Estimated by a model fitted to DFT

Formula, Symmetry, Case, Theory, Remark, Result
monoclinic zirconium dioxide, -, Co_i-Ga_Zr, ML-estimated HSE06, shallow levels aren't counted, transition level above valence band (+3/+2) 0.2 eV
4H-silicon carbide, "P63mc, #186", "Si-vacancy-assisted migration of Si-site Cd, 1+ charge state", ML-r²SCAN, -, migration barrier 4.34 eV